Estimated by a model fitted to DFT

Crystal & Theory & Remark & Result \\
\hline
NbSe₂(0001) [P6₃/mmc] on LuPd(110) [Pm3̄m] & ML-r2SCAN+rVV10 & - & work of interfacial separation 2.18 J/m^2 \\
Zr₂Ni(110) [I4/mcm] on TiAl(001) [P4/mmm] & ML-r2SCAN+rVV10 & - & work of interfacial separation 3.69 J/m^2 \\
RbErS₂(101̄4) [R3̄m] on AlGaAs₂(100) [P4̄m2] [zincblende (110)] & ML-r2SCAN+rVV10 & - & work of interfacial separation 0.7 J/m^2 \\
Mo₂N(001) [I4₁/amd] on Sr₄As₂O(001) [I4/mmm] & ML-r2SCAN+rVV10 & this method failed a lab check: work of separation & work of interfacial separation 1.18 J/m^2 \\
Ta₂Si(101) [I4/mcm] on CaTi₂O₄(001) [Cmcm] & ML-r2SCAN+rVV10 & - & work of interfacial separation 2.47 J/m^2 \\
I4/mmm WSi2(001) on R-3m YOF(0001) & ML-r2SCAN+rVV10 & this method failed a lab check: work of separation & work of interfacial separation 0.51 J/m^2 \\
Cs₂S₃(110) [Cmc2₁] on GaAs(111)A [F4̄3m] & ML-r2SCAN+rVV10 & - & work of interfacial separation 0.49 J/m^2 \\
P-43m Cu3TaTe4(100) on P4/nmm SrHCl(001) & ML-r2SCAN+rVV10 & - & work of interfacial separation 0.46 J/m^2 \\
TaNi₂(001) [I4/mmm] on V₃B₄(001) [Immm] & ML-r2SCAN+rVV10 & - & work of interfacial separation 4.99 J/m^2 \\
Sn(100) [I4₁/amd] on Cu₃Al(001) [Pmmn] & ML-r2SCAN+rVV10 & - & work of interfacial separation 1.77 J/m^2 \\
Cr₃C(011) [Pnma] on NdHg(110) [Pm3̄m] & ML-r2SCAN+rVV10 & - & work of interfacial separation 3.19 J/m^2 \\
MoO₂(100) [P2₁/c] on Pd₃Sn(111) [Pm3̄m] & ML-r2SCAN+rVV10 & - & work of interfacial separation 1.4 J/m^2 \\
SnWO₄(010) [Pnna] on Li₂O(111) [Fm3̄m] & ML-r2SCAN+rVV10 & - & work of interfacial separation 0.25 J/m^2 \\
Nb(110)/MoB₂(011̄2) (rhombohedral MoB₂ structure) & ML-r2SCAN+rVV10 & this method has passed no lab check, and failed one on pairs that react & work of separation (WoS) 5.04 J/m^2 \\
Pm-3m SrMg(111) on I41/amd HfSiO4(100) & ML-r2SCAN+rVV10 & this method failed a lab check: work of separation & work of interfacial separation 1.04 J/m^2 \\
Pd(110) [Fm3̄m] on ZrH₂(112) [I4/mmm] & ML-r2SCAN+rVV10 & - & work of interfacial separation 3.78 J/m^2 \\
NiAl(111) [Pm3̄m] on ThNi₂(101̄1) [P6/mmm] & ML-r2SCAN+rVV10 & - & work of interfacial separation 3.42 J/m^2 \\
Pm-3m NbRh3(110) on P63/mmc Nb2GaC(0001) & ML-r2SCAN+rVV10 & - & work of interfacial separation 5.53 J/m^2 \\
ScSe(100) [Fm3̄m] on Rb₂HgO₂(101) [I4/mmm] & ML-r2SCAN+rVV10 & this method failed a lab check: work of separation & work of interfacial separation 0.76 J/m^2 \\
Ni₂In₃(101̄0) [P3̄m1] on TiGe₂(010) [Fddd] & ML-r2SCAN+rVV10 & - & work of interfacial separation 2.38 J/m^2 \\
Mn₂Au(110) [I4/mmm] on CuAu₃(111) [Pm3̄m] & ML-r2SCAN+rVV10 & - & work of interfacial separation 2.61 J/m^2 \\
Pm-3m Ti3AlC(100) on P-6m2 MoP(0001) & ML-r2SCAN+rVV10 & - & work of interfacial separation 5.1 J/m^2 \\
ScNiSb(110) [F4̄3m] on CdZnTe₂(001) [P4̄m2] [zincblende (100)] & ML-r2SCAN+rVV10 & - & work of interfacial separation 1.05 J/m^2 \\
P63/mmc Ta2GaC(0001) on Fm-3m InTe(110) & ML-r2SCAN+rVV10 & - & work of interfacial separation 2.62 J/m^2 \\